These calculated values have been blurred a little, so none is exact.

Note on the In–Mg complex (InHf–MgHf) in monoclinic hafnia (#14) (remark: the host may rearrange around In_Hf–Mg_Hf(0)): binding energy (positive if they attract) (between neutral defects) with approximate DFT-HSE06 is about 0.79 eV.
For the antimony atom replacing silicon at site 5 of layer 1, next to 4 Ti and 2 Si atoms, in wide sample 4 of an amorphous Ti0.50(Si,Ge)0.50 contact to Si0.5Ge0.5, approximate HSE06 + SOC gives the segregation energy from the bulk as about -0.7 eV.
For a system consisting of diffusion of interstitial Ga in rock-salt magnesia (#225, q = +1), the approximate DFT-HSE06 migration barrier (in all three dimensions) is 1.4 eV.
With approximate DFT-HSE06, the metastable transition level below conduction band (-1/-2) for the Sc–Sc complex (ScHf–ScHf) in ordered Hf0.5Zr0.5O2 (#7, compositionally ordered alloy) is 3.86 eV.
Q: What is the approximate r²SCAN (VASP, unrelaxed, k points: 4) segregation energy from the bulk for S substituting for Si in atomic layer 1 of the interface between amorphous Ti0.50Si0.50 and Si (site 3, coordinated by 6 Ti and 2 Si, sample 11)? A: about -1.77 eV.
The short answer is that the approximate DFT-HSE06 migration barrier (in all three dimensions) for Ca migration by the interstitial mechanism in Ge (Fd-3m, diamond-cubic, charge +2) is 1.23 eV.
For the binding energy (positive if they attract) (between neutral defects) of the Li–W complex (LiZn–WIn) in IGZO (#10, compositionally ordered alloy), approximate DFT-HSE06 yields about 3.11 eV.
Q: What is the approximate HSE06 + SOC hole barrier from the first layer into the second for In0.1875Al0.375Ga0.4375Sb/GaSb (substrate: GaSb(001))? A: -0.16 eV.
The lowest energy found relative to the nearest pair (charge 0, 4.54 Å apart) obtained with approximate DFT-r2SCAN for the C–vacancy complex (CO–VO) in c-indium(III) oxide is 1.61 eV.
The free energy of segregation to grain boundaries for Rh in Ta at 400 K, according to approximate DFT-r2SCAN, is about -0.47 eV.
Here the top of the highest hop in which the guest moves for Te-vacancy-assisted migration of Te-site P in zinc-blende ZnTe (#216, q = +1) is given by approximate DFT-HSE06 as about 1.74 eV.
The binding energy (positive if they attract) (between neutral defects) for the Lu–Si complex (LuHf–SiHf) in monoclinic hafnia (#14), according to approximate DFT-HSE06, is about 1.21 eV.
For a CuAu(101) coating on Ru-terminated RuSi(111), we find the approximate r²SCAN+rVV10 work of separation to be about 2.8 J/m².
In this work, the lowest energy found relative to the nearest pair (charge +1, 3.85 Å apart) for the Ti–Y complex (TiAl–YAl) in alpha-aluminum oxide (#167) at the approximate DFT-r2SCAN level is about 0.26 eV.
In this work, the metastable transition level below conduction band (+3/+2) for the S–vacancy complex (SO–VGa) in monoclinic gallium(III) oxide (remark: S_O–v_Ga(+3) can rearrange into a lower defect; S_O–v_Ga can rearrange into a lower defect) at the approximate DFT-HSE06 level is about 1.00 eV.
Within the approximate DFT-HSE06 approximation, the binding energy (positive if they attract) (between neutral defects) for Fe on Ga's site next to interstitial Ga in wurtzite GaN (P63mc) (remark: Fe_Ga–Ga_i(+1) has rearranged away from the named sites) takes the value about 3.4 eV.
